These calculated values have been blurred a little, so none is exact

Task: estimate the approximate HSE06 result for Nb at a site normally held by Hf with the N interstitial as its nearest neighbour in baddeleyite-type HfO2 (remark: Nb_Hf–N_i can rearrange into a lower defect).
Answer: +4/+3 level relative to the VBM 1.71 eV